# Estimates from a network trained on simulations for known or invented materials (not first-principles results)

Calculations on SrTiI6 [C2/m] with ML-r2SCAN+U+rVV10 yield an electron mass (along c) of 1.60 m_e.